Calculated results with some random noise added

- monoclinic HfO2, Si_int carrying total charge +4: approximate r2SCAN migration barrier (within the (1 0 0) plane) 1.93 eV
- β-Ga2O3, complex of a F atom occupying an O site and Fe replacing a Ga atom: approximate HSE06 +1/0 charge-state transition energy above the VBM 2.98 eV
- monoclinic ZrO2, C on O's site next to N on O's site: approximate HSE06 (remark: a level of C_O–N_O may be missing) binding energy (positive if they attract) (between neutral defects) 3.31 eV
- Si2N2O (space group Cmc21), F substituting for O paired with P at a Si site: approximate HSE06 (remark: the host may rearrange around F_O(0)) binding energy in the neutral charge state 4.35 eV
- α-quartz GeO2 (space group P3121), nearest-neighbour pair of an empty O lattice site and the V_O defect: approximate HSE06 (remark: at or just beyond a band edge in HSE06) transition level below conduction band (-1/-2) 0.08 eV
- Y2O3, interstitial C in the -2 charge state, bixbyite: approximate r2SCAN energy barrier for diffusion (excluding formation) (along [0 1 0]) 1.77 eV
- α-GaN, C on Ga's site next to C on Ga's site: approximate HSE06 energy released by the reaction C_Ga(+1) + C_Ga(+1) + 3 e⁻ → C_Ga–C_Ga(-1) 2.51 eV
- α-Al2O3, Y on the Al site paired with a V_O vacancy: approximate HSE06 transition level above valence band (+1/0) 4.1 eV
- HfZrO4 (space group Pc), nearest-neighbour pair of the W_Hf substitutional defect and a single Mg atom replacing Hf, an ordered alloy: approximate HSE06 (remark: some electrons of Mg_Hf–W_Hf(-5) may be the host's own; Mg_Hf–W_Hf(-5) may not be converged) thermodynamic charge transition level (-3/-5) from the valence band 5.68 eV
- c-Si, nearest-neighbor pair of Ga in place of one Si atom and Al at a Si site: approximate HSE06 complex binding energy for total charge 0 1.19 eV
- BN (space group P63/mmc), migration of interstitial chromium, hexagonal, charge +1, unpaired electrons: 5: approximate r2SCAN migration energy (within the (0 0 1) plane) 0.01 eV
- bixbyite In2O3 (space group Ia-3), one Si atom in place of a host In atom adjacent to the Zn-on-In substitution: approximate HSE06 charge transition level (+1/0) below the conduction band minimum 1.95 eV
- fluorite-type calcium fluoride, diffusion of interstitial vanadium, +3 charge state, unpaired electrons: 2: approximate HSE06 hybrid DFT (remark: r2SCAN's barrier changed by -0.44 eV from the smaller supercell to the larger, so it may not be converged in the cell's size) migration barrier (in all three dimensions) 2.44 eV
- La2O3 (space group P-3m1), Ag interstitial carrying total charge +1, hexagonal: approximate HSE06 rate-limiting migration barrier (within the (0 0 1) plane) 1.08 eV
- 4H-SiC (space group P63mc), complex of an interstitial O atom and Mg occupying one Si site at nearest-neighbour separation: approximate HSE06 transition level above valence band (0/-1) 0.67 eV
- α-quartz SiO2, extra, interstitial F atom beside Mg at a Si site: approximate HSE06 (remark: Mg_Si–F_i(0) can rearrange into a lower defect; Mg_Si–F_i can rearrange into a lower defect; the host may rearrange around Mg_Si(0); F_i can rearrange into a lower defect) binding energy of the pair in charge state 0 1.73 eV
- wurtzite ZnO, Cu_Zn substitution next to a F_O substitution: approximate HSE06 binding energy (positive if they attract) (Cu_Zn(0) + F_O(+1) → Cu_Zn–F_O(+1)) -0.37 eV
- bixbyite Sc2O3, vacant oxygen site beside a zirconium atom occupying a scandium site: approximate HSE06 stabilization energy of the pair in Zr_Sc(0) + v_O(0) → Zr_Sc–v_O(0) 0.59 eV
- ZrN (space group Fm-3m), manganese migration by the vacancy mechanism, rock-salt, on Zr's site, paired with a vacancy of Zr: approximate r2SCAN (remark: The lowest form has the vacancy as far from the guest as the definition allows, so they may repel, and be kept together only by the definition) hopping barrier for long-range diffusion (in all three dimensions) 3.87 eV
- SiGe, ordered as zinc blende (the real alloy is random), complex of a single O interstitial and Ga occupying one Si site at nearest-neighbour separation: approximate HSE06 binding energy (positive if they attract) (Ga_Si(-1) + O_i(0) → Ga_Si–O_i(-1)) 0.24 eV
- hafnon, HfSiO4, P_Si substitutional defect and Al occupying one Si site side by side: approximate HSE06 neutral-state association energy 5.8 eV
- wurtzite AlN, B_Al-V_N complex: approximate HSE06 (remark: B_Al–v_N can rearrange into a lower defect) 0/-1 charge-state transition energy above the VBM 4.4 eV
- AlAs, Se_As + V_As complex [+2], zinc-blende: approximate HSE06 (remark: The guest and the vacancy have formal charges of one sign, so they may repel, and be kept together only by the definition) diffusion barrier (in all three dimensions) 2.53 eV
- diamond (C), nearest-neighbor pair of S on the C site and N at a C site: approximate HSE06 binding energy for N_C(0) + S_C(+1) → N_C–S_C(+1) 2.59 eV
- zinc-blende InP, empty P lattice site with an empty In lattice site as its nearest neighbour: approximate HSE06 (remark: v_In(0) can rearrange into a lower defect; the host may rearrange around v_In(0); v_In can rearrange into a lower defect) association energy for v_In(0) + v_P(+1) → v_In–v_P(+1) 2.53 eV
- 2H-MoS2 (space group P63/mmc), missing sulfur atom next to a hydrogen interstitial: approximate HSE06 binding energy of the 0 complex 1.45 eV